{"formula": "Y3Pd2Au2Sn4", "sg": "Immm, #71", "xc": "ML-r²SCAN", "plasma frequency [eV]": 3.24}
{"formula": "InPd6Sn", "sg": "P4/mmm, #123", "xc": "ML-r²SCAN", "plasma frequency [eV]": 4.09}